K2BeSnTe4 (I-42m), Te vacancy, in the growth that favours it most; ML-r2SCAN with HSE06 band edges (remark: further charges may be stable); defect formation energy E^f for a mid-gap Fermi level: 1.09 eV
CuGd₂CsSeS₃ (Cmcm), S_Cs defect, at the chemical potential limit most favorable to the defect; ML-r2SCAN+rVV10 with HSE06 band edges (remark: further charges may be stable); defect formation energy E^f for a mid-gap Fermi level: 1.66 eV
Sc₅AsS₆ (P1̄), Rh_As defect, at the chemical potential limit most favorable to the defect; ML-r2SCAN+rVV10 with HSE06 band edges (remark: further charges may be stable); defect formation energy E^f for a mid-gap Fermi level: 1.59 eV
U₂AcRb₃Te₆ (C2/m), Rb_Ac defect, at the chemical potential limit most favorable to the defect; ML-r2SCAN+rVV10 with HSE06 band edges (remark: further charges may be stable); defect formation energy E^f for a mid-gap Fermi level: 0.50 eV
Al₂TeS₄ (I4/m), Al_S defect, at the chemical potential limit most favorable to the defect; ML-r2SCAN with HSE06 band edges (remark: further charges may be stable); defect formation energy E^f for a mid-gap Fermi level: 4.90 eV
Sr₂PO₃N (Pnma), F_O defect, at the chemical potential limit most favorable to the defect; ML-r2SCAN with HSE06 band edges (remark: further charges may be stable); defect formation energy E^f for a mid-gap Fermi level: 1.56 eV
InAgSeS (Cc), Sr_Ag defect, at the chemical potential limit most favorable to the defect; ML-r2SCAN+rVV10 with HSE06 band edges (remark: further charges may be stable); defect formation energy E^f for a mid-gap Fermi level: 1.12 eV
CuBO₂ (I4̄2d), Cl_O defect, at the chemical potential limit most favorable to the defect; ML-r2SCAN with HSE06 band edges (remark: further charges may be stable); defect formation energy E^f for a mid-gap Fermi level: 3.61 eV